Values estimated by a neural network.

Crystal & Space group & Theory & Remark & Result \\
\hline
(1 1 7) Ac$_{3}$Al$_{4}$Ba$_{3}$GePd$_{12}$ surface & P4mm & ML-r2SCAN & - & surface energy 0.87 J/m² \\
Os(0001)/MgTiO$_{3}$(0001) interface & - & ML-r²SCAN+rVV10 with HSE06 band edges & - & electron barrier 2.14 eV \\
Zn0.5625Cd0.4375Se/In0.375Al0.25Ga0.375As on InP(001) & - & ML-HSE06 + spin-orbit coupling & this method failed a lab check & hole barrier from the first layer into the second -0.76 eV \\
junction between In$_{0.25}$Ga$_{0.75}$P and AlAs$_{0.125}$P$_{0.875}$, pseudomorphic on GaAs$_{0.3125}$P$_{0.6875}$(001) & - & ML-HSE06 + spin-orbit coupling & this method failed a lab check & electron barrier from the first layer into the second -0.57 eV \\